Estimated by a model fitted to DFT

formula	functional	remark	W_sep [J m-2]
P6/mmm YGa2(0001) on I4/mcm Zr2Ni(110)	ML-r²SCAN+rVV10	-	3.55
body-centered tetragonal In(101) deposited on hexagonal NaO(101̄0)	ML-r²SCAN+rVV10	this method failed a lab check: work of separation	0.84
rock-salt TbTe(100) deposited on L-Mg₂NF(001)	ML-r²SCAN+rVV10	this method failed a lab check: work of separation	0.91
P63/mmc Os(0001) on F-43m GaN(111)B	ML-r²SCAN+rVV10	this method failed a lab check: work of separation	3.26
FeB-type ZrGe(110) deposited on orthorhombic LaCrO₃(100)	ML-r²SCAN+rVV10	this method failed a lab check: work of separation	2.36
orthorhombic AlGaN₂(110) [wurtzite (10-10)] deposited on orthorhombic ZnSiN₂(100)	ML-r²SCAN+rVV10	-	4.51
TiSi₂(021) (Cmcm) deposited on cubic Ir(111)	ML-r²SCAN+rVV10	-	4.63
cubic Nb₃Ge(111) deposited on cubic FeRh(100)	ML-r²SCAN+rVV10	-	3.85
bcc Mo(110) deposited on D022 NbGa₃(101)	ML-r²SCAN+rVV10	-	3.96
Fm-3m Au(110) on P63/mmc Ta4AlC3(0001)	ML-r²SCAN+rVV10	-	3.71
Pbca ZnAs(010) on P-3m1 Sm2O2S(01-11)	ML-r²SCAN+rVV10	-	0.65
tetragonal Ta₃B₂(111) deposited on tetragonal Si₃Ge(210) [diamond structure (310)]	ML-r²SCAN+rVV10	this method failed a lab check: work of separation	3.74
fcc Pb(100) deposited on tetragonal Th₂N₂Te(101)	ML-r²SCAN+rVV10	this method failed a lab check: work of separation	0.7
Pm-3n Nb3Au(100) on Pnma Cr3C(011)	ML-r²SCAN+rVV10	-	4.83
orthorhombic SrN₆(001) deposited on tetragonal LaOBr(001)	ML-r²SCAN+rVV10	-	0.28
hcp Tl(101̄0) deposited on tetragonal Sn(110)	ML-r²SCAN+rVV10	-	0.97